# Learned estimates of DFT results for materials that may not exist

| Formula | Space group | Functional | Remark | Result |
|---|---|---|---|---|
| Pt(001) on Na2O(110) (antifluorite structure) | - | ML-r²SCAN+rVV10 | this method failed a lab check | work of separation W_sep 1.7 J/m^2 |
| SrFe7P24 | P2/c | ML-r²SCAN+rVV10 | without LO-TO splitting | ω_max(Γ) 506 cm-1 |